# Values estimated by a neural network for known or invented materials (not calculations)

ZnBeSe2 in Pna21, (210) surface; ML-r2SCAN; E_surf: 0.42 J/m^2
Ac2Lu2SnS3O6 in Cmm2; ML-r2SCAN; average linear thermal expansion coefficient at 300 K: 7.4 ppm/K
orthorhombic Ta₂CuTeSe₄ in Cmcm, orthorhombic; ML-r2SCAN+rVV10; unscreened plasma frequency: 2.02 eV
a-SiAsTeSe (atomic ratio Si:As:Te:Se = 14:15:23:48); ML-r2SCAN+D3 (remark: a learned potential made the glass); estimated band gap excluding tail states: 1.54 eV